Output of a DFT surrogate for possibly hypothetical materials (not calculations).

W(Nb) in columbite-type Nb2MgO6 was studied in ML-r2SCAN with HSE06 band edges (remark: further charges may be stable), where its transition level above valence band (+1/0) equals 3.92 eV.
amorphous Si–Al–Y–O–N (29.3 at.% Si, 5.9 at.% Al, 1.5 at.% Y, 50.7 at.% O and 12.7 at.% N) was studied in ML-r2SCAN (remark: a learned potential made the glass), where its estimated gap with tail states equals 3.88 eV.